Machine-learning estimates, not calculations

With ML-predicted r2SCAN+rVV10, we obtain for a film of Pm-3m AuZn(110) on P-3m1 Er2O2Se(01-11) (remark: this method failed a lab check: work of separation) an ideal work of separation (W_sep) of 0.97 J m⁻².
With ML-predicted r2SCAN+rVV10, we obtain for a film of I4/mmm TiAl3(001) on Pnma SrH2(100) (remark: this method failed a lab check: work of separation) an ideal work of separation (W_sep) of 1.77 J m⁻².
Calculations on a film of P-4m2 InGaSb2(100) [zincblende (110)] on I4/mmm Pr2O2Te(103) with ML-predicted r2SCAN+rVV10 yield an ideal work of separation (W_sep) of 0.59 J m⁻².
Calculations on a film of P6/mmm ScB2(0001) on Pm-3m ScPd3(111) with ML-predicted r2SCAN+rVV10 yield an ideal work of separation (W_sep) of 4.53 J m⁻².
With ML-predicted r2SCAN+rVV10, we obtain for a film of Fm-3m Pt(110) on R-3m RbLuSe2(10-11) (remark: this method failed a lab check: work of separation) an ideal work of separation (W_sep) of 1.33 J m⁻².
Calculations on Pm-3m TiTc(100) on R-3c Ni3C(10-14) with ML-predicted r2SCAN+rVV10 yield an ideal work of separation (W_sep) of 4.51 J m⁻².
Calculations on a film of Fm-3m Ag(110) on P3221 SiO2(10-10) with ML-predicted r2SCAN+rVV10 (remark: this method failed a lab check: work of separation) yield an ideal work of separation (W_sep) of 1.43 J m⁻².
Calculations on a film of R-3m KPrTe2(10-14) on Cmc21 Si2N2O(010) with ML-predicted r2SCAN+rVV10 yield an ideal work of separation (W_sep) of 1.5 J m⁻².
Calculations on a film of Fm-3m Co(100) on R-3 Mo3Te4(01-12) with ML-predicted r2SCAN+rVV10 yield an ideal work of separation (W_sep) of 1.31 J m⁻².
With ML-predicted r2SCAN+rVV10, we obtain for a film of P4/mcc NbTe4(100) on P213 RuGe(100) (remark: this method failed a lab check: work of separation) an ideal work of separation (W_sep) of 1.34 J m⁻².
Calculations on a film of P21/m MoTe2(001) on I41/amd ScVO4(100) with ML-predicted r2SCAN+rVV10 (remark: this method failed a lab check: work of separation) yield an ideal work of separation (W_sep) of 0.37 J m⁻².
Calculations on a film of Fd-3m YIr2(111) on P63/mmc Co(0001) with ML-predicted r2SCAN+rVV10 yield an ideal work of separation (W_sep) of 3.32 J m⁻².